HfSeMn [C2/m, #12] / ML-r²SCAN / ωp 2.2 eV
Zr3Nb2Sn2As [I4/m, #87] / ML-r²SCAN / ωp 2.6 eV
La2Pd5Si2 [P4/mmm, #123] / ML-r²SCAN / ωp 3.6 eV
BaAgSi2 [Cmcm, #63] / ML-r²SCAN / ωp 3.7 eV
Rh3Bi [Pm-3m, #221] / ML-r²SCAN / ωp 3.2 eV
Sm2Y6Fe2Si7C [P4] / ML-r²SCAN / ωp 1.3 eV
Y6Co2Ir [Immm, #71] / ML-r²SCAN / ωp 1.6 eV
Sc2MgPd4Sn [R-3m, #166] / ML-r²SCAN / ωp 4.6 eV
Sc6NiRh5 [Immm, #71] / ML-r²SCAN / ωp 4.3 eV
Cu24Al7Te [Pnnm, #58] / ML-r²SCAN / ωp 5.3 eV
CY2Rh [Cmcm, #63] / ML-r²SCAN / ωp 3.2 eV
Cu2IrIn [P4/mmm, #123] / ML-r²SCAN / ωp 5.4 eV
AuSr3Ni [I4mm, #107] / ML-r2SCAN+rVV10 / ωp 2.7 eV
Sr2NiBi2 [C2/m] / ML-r2SCAN+rVV10 / ωp 2.4 eV
Tm5W4Mn [P4/mmm] / ML-r²SCAN / ωp 3.7 eV
GdPuMn2P2O2 [P4mm, #99] / ML-r²SCAN / ωp 0.5 eV
Nb2ZnAl5 [P4/mmm, #123] / ML-r²SCAN / ωp 3.4 eV
Sc20Ni4AgPt9 [P-3m1, #164] / ML-r²SCAN / ωp 2.2 eV
Cs2Pd2Sn [R-3m] / ML-r2SCAN+rVV10 / ωp 3.9 eV
ZrTi5Co6 [Cmmm, #65] / ML-r²SCAN / ωp 4.0 eV
Ta4Nb5Te4S2 [C2/m, #12] / ML-r2SCAN, from the Fermi surface / mean intraband plasma frequency 2.3 eV
Rb5ThN3 [C2/m, #12] / ML-r²SCAN / ωp 0.8 eV
LaY2Pd2 [P4/mbm, #127] / ML-r²SCAN / ωp 2.7 eV
PrPt3S4 [Amm2, #38] / ML-r²SCAN / r2SCAN plasma frequency 2.7 eV